Estimates from a network trained on simulations for known or invented materials (not calculations).

Task: estimate the ML-r2SCAN+rVV10 result for trigonal MgCl2(0001) deposited on wurtz-stannite Cu2MgSiSe4(010) (remark: this method failed a lab check).
Answer: work of separation 0.20 J/m²

Task: estimate the ML-r2SCAN+rVV10 result for hexagonal NiSb(0001) deposited on rhombohedral Bi2Te2Se(0001) (remark: this method failed a lab check).
Answer: work of separation 1.42 J/m²

Task: estimate the ML-r2SCAN+rVV10 result for Fm-3m KF(100) on R-3c IrF3(01-12) (remark: this method failed a lab check).
Answer: work of separation 0.62 J/m²

Q: What does ML-r2SCAN+rVV10 give for orthorhombic AlGaN2(010) [wurtzite (10-10)] deposited on hexagonal PdTe(10-10) (remark: this method failed a lab check)?
A: The work of separation is 1.07 J/m².

Task: estimate the ML-r2SCAN+rVV10 result for hexagonal C(0001) deposited on orthorhombic Bi2SiO5(100) (remark: this method failed a lab check).
Answer: work of separation 0.29 J/m²

Q: What does ML-r2SCAN+rVV10 give for P63/mmc Nd(0001) on P4/mcc WTe4(100) (remark: this method failed a lab check)?
A: The work of separation is 2.19 J/m².

Q: What does ML-r2SCAN+rVV10 give for Pnma Ni2Si(001) on P42/mbc SeO2(100) (remark: this method failed a lab check)?
A: The work of separation is 1.59 J/m².

Q: What does ML-r2SCAN+rVV10 give for L-Mg2NF(001) deposited on tetragonal SrS2(112) (remark: this method failed a lab check)?
A: The work of separation is 0.81 J/m².

Q: What does ML-r2SCAN+rVV10 give for face-centered cubic Al(110) deposited on tetragonal NiSi3P4(102) (remark: this method failed a lab check)?
A: The work of separation is 1.53 J/m².

Task: estimate the ML-r2SCAN+rVV10 result for cubic CaS(100) deposited on cubic BeSe(111)B, fit 4 (remark: this method failed a lab check).
Answer: work of separation 0.96 J/m²

Task: estimate the ML-r2SCAN+rVV10 result for Cu3Au-type HfIr3(100) deposited on cubic SrSe(100) (remark: this method failed a lab check).
Answer: work of separation 1.60 J/m²

Task: estimate the ML-r2SCAN+rVV10 result for tetragonal Ta2B(101) deposited on tetragonal CdSnP2(110) (remark: this method failed a lab check).
Answer: work of separation 3.02 J/m²

Q: What does ML-r2SCAN+rVV10 give for orthorhombic AuSn4(010) deposited on body-centered cubic W(100), fit 3 (remark: this method failed a lab check)?
A: The work of separation is 3.36 J/m².

Q: What does ML-r2SCAN+rVV10 give for hexagonal WC(10-10) deposited on orthorhombic GeSe(001) (remark: this method failed a lab check)?
A: The work of separation is 1.14 J/m².

Q: What does ML-r2SCAN+rVV10 give for P-43m Cu3TaS4(110) on Cmce P(010) (remark: this method failed a lab check)?
A: The work of separation is 0.52 J/m².

Q: What does ML-r2SCAN+rVV10 give for bct In(001) deposited on orthorhombic BeSiN2(010) (remark: this method failed a lab check)?
A: The work of separation is 1.02 J/m².

Q: What does ML-r2SCAN+rVV10 give for orthorhombic CoB(110) deposited on cubic Nb3Sn(100), fit 3 (remark: this method failed a lab check)?
A: The work of separation is 4.65 J/m².

Task: estimate the ML-r2SCAN+rVV10 result for hexagonal Mg(0001) deposited on orthorhombic As2O5(110) (remark: this method failed a lab check).
Answer: work of separation 4.19 J/m²

Task: estimate the ML-r2SCAN+rVV10 result for rhombohedral B(11-20) deposited on tetragonal CsAuCl3(112) (remark: this method failed a lab check).
Answer: work of separation 2.01 J/m²

Q: What does ML-r2SCAN+rVV10 give for body-centered cubic Li(100) deposited on orthorhombic Au2O3(010) (remark: this method failed a lab check)?
A: The work of separation is 5.68 J/m².

Task: estimate the ML-r2SCAN+rVV10 result for rhombohedral GeTe(11-20) deposited on rhombohedral YOF(0001) (remark: this method failed a lab check).
Answer: work of separation 0.26 J/m²

Task: estimate the ML-r2SCAN+rVV10 result for trigonal MgBe2N2(0001) deposited on hexagonal WS2(0001) (remark: this method failed a lab check).
Answer: work of separation 0.42 J/m²

Q: What does ML-r2SCAN+rVV10 give for H-phase Ti2AlN(0001) deposited on body-centered cubic W(110) (remark: this method failed a lab check)?
A: The work of separation is 5.74 J/m².

Task: estimate the ML-r2SCAN+rVV10 result for cubic PrH2(111) deposited on cubic RuAl(110) (remark: this method failed a lab check).
Answer: work of separation 2.56 J/m²

Task: estimate the ML-r2SCAN+rVV10 result for Pm-3m SrHg(110) on Fm-3m ThO2(110) (remark: this method failed a lab check).
Answer: work of separation 1.24 J/m²

Q: What does ML-r2SCAN+rVV10 give for cubic PdCu3(110) deposited on β-TeO3(01-12) (remark: this method failed a lab check)?
A: The work of separation is 2.84 J/m².

Q: What does ML-r2SCAN+rVV10 give for trigonal Sb2Te(0001) deposited on tetragonal CuGaSe2(110) (remark: this method failed a lab check)?
A: The work of separation is 0.33 J/m².

Task: estimate the ML-r2SCAN+rVV10 result for cubic ZrO2(111) deposited on cubic Ca3BiN(100) (remark: this method failed a lab check).
Answer: work of separation 1.16 J/m²

Q: What does ML-r2SCAN+rVV10 give for monoclinic Ni3Sn4(20-1) deposited on hexagonal CdS(11-20), fit 3 (remark: this method failed a lab check)?
A: The work of separation is 0.93 J/m².

Q: What does ML-r2SCAN+rVV10 give for face-centered cubic Al(110) deposited on CsCl-type PrMg(110) (remark: this method failed a lab check)?
A: The work of separation is 2.11 J/m².

Q: What does ML-r2SCAN+rVV10 give for hexagonal CuS(0001) deposited on tetragonal TiAl3(001) (remark: this method failed a lab check)?
A: The work of separation is 3.29 J/m².

Task: estimate the ML-r2SCAN+rVV10 result for cubic RbI(100) deposited on orthorhombic Si2CN4(100) (remark: this method failed a lab check).
Answer: work of separation 0.42 J/m²